ML estimates for possibly hypothetical materials (not simulated directly):

We ran ML-r²SCAN on a learned potential's paths on Li vacancy (V(Li)) diffusion in LiBaBeO(BO3) in No. 159 (ion charge: 2, path: the easiest) and found that its barrier height for migration is 1.00 eV.
When La vacancy (V(La)) diffusion in LaBiO3 in No. 62 (ion charge: 3, path: the easiest) is calculated with ML-r²SCAN on a learned potential's paths, the barrier height for migration is 2.42 eV.